Estimates, from a fitted model

For each compound: ML-estimated atomic volume [Å³]; ML-estimated total thermal conductivity [W/(cm K)]
AuKO$_{8}$Se$_{2}$ (C2/m) | 15.00, 0.0238
Cu$_{6}$Ni$_{10}$S$_{33}$ (copper nickel sulfide) | 15.84, 0.056
TmRhTe | 21.8, 0.0278
C$_{5}$Cl$_{3}$GeMnO$_{5}$ | 20.4, 0.0245
Ga2GeO5 (Pnnm) | 12.11, 0.0487
Ba2Ag6As5 | 22.7, 0.0368
GaGeNaS$_{4}$ (I$\bar{4}$) | 23.5, 0.0183
ErAgW$_{1.85}$Fe$_{0.15}$O$_{8}$ | 12.65, 0.0187